1. SrCaRuH$_6$ [P1]: ML-HSE06 estimated VBM–CBM gap 3.66 eV
2. Tl2TeAu2Br12 [P-4]: ML-HSE06 estimated VBM–CBM gap 1.95 eV
3. zinc peroxide [Pnma]: ML-HSE06 estimated VBM–CBM gap 3.69 eV
4. In$_3$Cu$_9$AgRu$_3$ [Pm$\bar{3}$m]: ML-GW (G0W0 from HSE06) estimated VBM–CBM gap 0.13 eV
5. BaLaTa$_2$O$_3$N$_3$ [P1]: ML-HSE06 estimated VBM–CBM gap 2.18 eV
6. Ti4Se3S2O [R-3m]: ML-HSE06 estimated VBM–CBM gap 0.00 eV
7. La$_3$GdO$_4$F$_4$ [Cc]: ML-HSE06 estimated VBM–CBM gap 6.33 eV
8. LiCrSnO$_4$ [Imma]: ML-HSE06 estimated VBM–CBM gap 4.24 eV
9. CdZn$_6$Si$_{42}$P$_6$ [P$\bar{3}$1m]: ML-HSE06 estimated VBM–CBM gap 0.63 eV
10. Rb2Sb2NpS6 [C2/m]: ML-HSE06 estimated VBM–CBM gap 1.86 eV
11. Ba$_2$ScGaO$_5$ [Cmc2$_1$]: ML-HSE06 estimated VBM–CBM gap 4.71 eV
12. RaCeV$_2$O$_8$ [P$\bar{1}$]: ML-HSE06 estimated VBM–CBM gap 3.48 eV